Rough figures, taken from calculations and perturbed at random

Q: What does approximate DFT-HSE06 give for Al on In's site next to Mg on In's site in bixbyite In2O3 (space group Ia-3) (remark: the host may rearrange around Al_In–Mg_In(+1))?
A: The (+/0) thermodynamic transition level below the conduction band edge is 2.3 eV.

Task: estimate the approximate DFT-HSE06 result for Ga on Si's site next to Mg on Si's site in 4H-SiC (space group P63mc).
Answer: pair binding energy for neutral pair from neutral constituents (positive = bound) 0.41 eV

Task: estimate the approximate DFT-HSE06 result for Sb on Si's site next to Sn on Ge's site in zinc-blende SiGe (space group F-43m) (an ordered alloy) (remark: Sn_Ge(0) can rearrange into a lower defect).
Answer: pair binding energy for Fermi energy at the valence band edge (positive = bound) -0.19 eV

Task: estimate the approximate DFT-HSE06 result for Al on Hf's site next to Ti on Hf's site in HfO2 (space group Pca21).
Answer: (2-/3-) thermodynamic transition level above the valence band edge 5.12 eV

Q: What does approximate DFT-HSE06 give for Li on Ga's site next to interstitial Li in wurtzite GaN (space group P63mc)?
A: The (+/0) thermodynamic transition level below the conduction band edge is 3.06 eV.

Q: What does approximate DFT-HSE06 give for Mg on Al's site next to interstitial H in rhombohedral LaAlO3 (space group R-3c)?
A: The pair binding energy for Fermi energy at the valence band edge (positive = bound) is 0 eV.

Task: estimate the approximate DFT-HSE06 result for a complex of a niobium atom occupying a zirconium lattice site and an interstitial fluorine atom (Nb_{Zr}–Fᵢ) in baddeleyite (ZrO₂) (remark: Nb_Zr–F_i can rearrange into a lower defect).
Answer: (0/-) thermodynamic transition level above the valence band edge 3.97 eV

Q: What does approximate DFT-HSE06 give for a complex of a tellurium atom occupying a phosphorus lattice site and a gallium-site vacancy (TeP–VGa) in GaP (remark: v_Ga can rearrange into a lower defect)?
A: The pair binding energy for Te_{P}⁺ + V_{Ga}⁻ → (Te_{P}–V_{Ga})⁰ (positive = bound) is 1.02 eV.

Q: What does approximate DFT-HSE06 give for a complex of an aluminum atom occupying a silicon lattice site and an arsenic atom occupying a silicon lattice site (AlSi–AsSi) in α-quartz SiO₂?
A: The pair binding energy for Al_{Si}⁻ + As_{Si}⁺ → (Al_{Si}–As_{Si})⁰ (positive = bound) is 1.02 eV.

Q: What does approximate DFT-HSE06 give for a complex of a lithium atom occupying a zinc lattice site and a tin atom occupying a zinc lattice site (LiZn–SnZn) in ZnO (remark: Li_Zn probably holds its hole too weakly here)?
A: The pair binding energy for Fermi energy at mid-gap (positive = bound) is 1.12 eV.

Task: estimate the approximate DFT-HSE06 result for a complex of an oxygen-site vacancy and an oxygen-site vacancy (VO–VO) in hexagonal La₂O₃ (space group #164).
Answer: pair binding energy for V_{O}⁺ + V_{O}²⁺ → (V_{O}–V_{O})³⁺ (positive = bound) -0.34 eV

Task: estimate the approximate DFT-HSE06 result for a complex of an arsenic-on-boron antisite and a boron-site vacancy (AsB–VB) in zinc blende BAs.
Answer: pair binding energy for As_{B}⁺ + V_{B}⁻ → (As_{B}–V_{B})⁰ (positive = bound) 1.62 eV

Q: What does approximate DFT-HSE06 give for a complex of a germanium atom occupying a gallium lattice site and an oxygen self-interstitial (Ge_{Ga}–Oᵢ) in β-Ga₂O₃?
A: The (2+/+) thermodynamic transition level above the valence band edge is 0.78 eV.

Q: What does approximate DFT-HSE06 give for a complex of germanium at a substitutional site and an interstitial oxygen atom (Ge_{Si}–Oᵢ) in Si?
A: The pair binding energy for neutral pair from neutral constituents (positive = bound) is -0.35 eV.

Q: What does approximate DFT-HSE06 give for Cl on Se's site next to Re on W's site in 2H-WSe2 (space group P63/mmc) (remark: the donor level of Re_W is probably too deep)?
A: The pair binding energy for Cl_{Se}⁺ + Re_{W}⁰ → (Cl_{Se}–Re_{W})⁺ (positive = bound) is 0.18 eV.

Q: What does approximate DFT-r2SCAN give for Clᵢ diffusion in ordered zinc blende In₀.₅Ga₀.₅As (space group #115) (-1 charge state) (remark: The lowest form's or the saddle's largest moves, in the smaller cell and then in HSE06, add up to over 0.8 Å, so HSE06's value is less sure)?
A: The migration energy in the (0 0 1) plane is 0.48 eV.

Q: What does approximate DFT-HSE06 give for a complex of a gallium atom occupying a hafnium lattice site and a tantalum atom occupying a hafnium lattice site (GaHf–TaHf) in ordered Hf₀.₅Zr₀.₅O₂ (space group #7) (modeled as an ordered alloy) (remark: some electrons of Ga_Hf–Ta_Hf(-4) may be the host's own; the host may rearrange around Ga_Hf–Ta_Hf(-4))?
A: The (2-/4-) thermodynamic transition level above the valence band edge is 5.12 eV.

Task: estimate the approximate DFT-HSE06 result for a complex of a fluorine atom occupying an oxygen lattice site and a fluorine atom occupying an oxygen lattice site (FO–FO) in hafnon (HfSiO₄) (remark: the host may rearrange around F_O–F_O(-2); some electrons of F_O–F_O(-4) may be the host's own).
Answer: (2-/4-) thermodynamic transition level above the valence band edge 6.79 eV

Q: What does approximate DFT-HSE06 give for a complex of a boron atom occupying a silicon lattice site and a magnesium atom occupying a silicon lattice site (BSi–MgSi) in beta-Si₃N₄?
A: The pair binding energy for Fermi energy at mid-gap (positive = bound) is -1.16 eV.

Task: estimate the approximate DFT-HSE06 result for a complex of a nitrogen atom occupying an oxygen lattice site and a tantalum atom occupying a tin lattice site (NO–TaSn) in rutile SnO₂.
Answer: pair binding energy for Fermi energy at mid-gap (positive = bound) -0.53 eV

Task: estimate the approximate DFT-HSE06 result for Cd on In's site next to Zn on In's site in zinc-blende InP (space group F-43m) (remark: Cd_In–Zn_In(-1) may not be converged).
Answer: (-/2-) thermodynamic transition level above the valence band edge 0.3 eV

Task: estimate the approximate DFT-HSE06 result for a complex of a carbon atom occupying a nitrogen lattice site and a nitrogen-site vacancy (CN–VN) in sinoite (Si₂N₂O) (remark: C_N–v_N can rearrange into a lower defect; at or just beyond a band edge in HSE06).
Answer: (2-/3-) thermodynamic transition level above the valence band edge 6.78 eV

Task: estimate the approximate DFT-r2SCAN result for Heᵢ diffusion in rock salt TiC (space group #225).
Answer: energy barrier for three-dimensional migration 0.55 eV

Q: What does approximate DFT-HSE06 give for a complex of an oxygen atom occupying a nitrogen lattice site and a nitrogen self-interstitial (O_{N}–Nᵢ) in AlN (remark: O_N–N_i(+2) is lower with its parts further apart; the host may rearrange around O_N–N_i(+2); the host may rearrange around O_N–N_i(+1))?
A: The (2+/+) thermodynamic transition level above the valence band edge is 1.01 eV.